Estimated by a model fitted to DFT

{"compound": "TaAs2 (10-1) [C2/m] on a Ti3AlC2 (0001) [P6_3/mmc] substrate", "method": "ML-predicted r²SCAN+rVV10", "work of separation [J/m²]": 3.37}
{"compound": "YH2 (111) [Fm-3m] on an ErMg (100) [Pm-3m] substrate", "method": "ML-predicted r²SCAN+rVV10", "work of separation [J/m²]": 1.56}
{"compound": "AlF3 (01-12) [R-3c] on a MgTa2O6 (101) [P4_2/mnm] substrate", "method": "ML-predicted r²SCAN+rVV10", "work of separation [J/m²]": 1.73}
{"compound": "BiOBr (001) [P4/nmm] on a HfPdSn (100) [F-43m] substrate", "method": "ML-predicted r²SCAN+rVV10", "work of separation [J/m²]": 0.68}